| Formula | Symmetry | Functional | Plasma frequency [eV] |
|---|---|---|---|
| AlGaMo₂C₂ (aluminum gallium molybdenum carbide) | Imm2 | ML-DFT (r2SCAN) | 3.8 |